# Neural-network predictions (not calculations)

- As₉Si₁₂Sr in P2/m: ML-DD-r2SCANH with spin-orbit coupling predicted VBM–CBM gap 1.32 eV
- MgV2O4 in P-1: ML-r2SCAN+rVV10 shear modulus of elasticity 80 GPa